Surrogate-model predictions

Within estimated HSE06, nitrogen at an oxygen site beside nitrogen at an oxygen site in polar orthorhombic HfO2 is found to have an energy lowering upon pairing, N_O(+1) + N_O(+1) → N_O–N_O(+2) of 3.03 eV.